Surrogate-model predictions

## Cmcm titanium disilicide (010) on a Fm-3m potassium chloride (110) substrate
ML-estimated r2SCAN+rVV10 results
remark: this method failed a lab check: work of separation
work of separation: 0.57 J/m²

## Pnma ThSe2(101) on Fm-3m BaS(100)
ML-estimated r2SCAN+rVV10 results
work of separation: 0.33 J/m²

## I4/mcm Co2B(101) on P-3m1 BaMg2Bi2(10-11)
ML-estimated r2SCAN+rVV10 results
remark: this method failed a lab check: work of separation
work of separation: 1.48 J/m²

## Cmcm hafnium disilicide (021) on a Pm-3m SrHg(110) substrate
ML-estimated r2SCAN+rVV10 results
work of separation: 1.77 J/m²

## F-43m niobium iron antimonide (110) on a Pmc2_1 ScAlN2(010) [wurtzite (10-10)] substrate
ML-estimated r2SCAN+rVV10 results
work of separation: 2.09 J/m²

## P6_3/mmc osmium(10-10) on a R-3m diyttrium carbide (10-14) substrate
ML-estimated r2SCAN+rVV10 results
work of separation: 3.45 J/m²

## Pm-3m ruthenium aluminide (100) on a P6/mmm tantalum diboride (10-12) substrate
ML-estimated r2SCAN+rVV10 results
work of separation: 5.07 J/m²

## P2_13 cobalt monosilicide (111) on a Cmce cobalt digermanide (110) substrate
ML-estimated r2SCAN+rVV10 results
work of separation: 3.64 J/m²

## Fm-3m lithium selenide (110) on a P-3m1 BaMg2Bi2(0001) substrate
ML-estimated r2SCAN+rVV10 results
work of separation: 0.74 J/m²

## R-3m RbSmO2(0001) on a P3_121 tellurium(10-10) substrate
ML-estimated r2SCAN+rVV10 results
work of separation: 0.43 J/m²

## Pnma titanium monosilicide (110) on a Pbca hafnium oxide (010) substrate
ML-estimated r2SCAN+rVV10 results
remark: this method failed a lab check: work of separation
work of separation: 1.98 J/m²

## scandium diboride (10−11) with a lanthanum(001) overlayer
ML-estimated r2SCAN+rVV10 results
remark: this method has passed no lab check, and failed one on pairs that react
work of separation: 2.18 J/m²